crystal  theory  remark  unrelaxed work of adhesion [J m⁻²]
Mn3In on amorphous ZrO2  ML-DFT-r2SCAN  a learned potential made the glass  0.81